Machine-learning estimates, not calculations

formula; space group; case; method; result
ferroelectric orthorhombic HfO2; -; interstitial Cu neighboring C on the O site; estimated HSE; pair binding energy for C(O)^{6+} + Cu(i)^{+} -> (C(O)-Cu(i))^{7+} (positive means attraction) -0.57 eV
3C-SiC; F-43m; Cl on Si's site next to N on C's site; ML-estimated HSE; pair binding energy for Cl(Si)^{0} + N(C)^{+} -> (Cl(Si)-N(C))^{+} (positive means attraction) 1.28 eV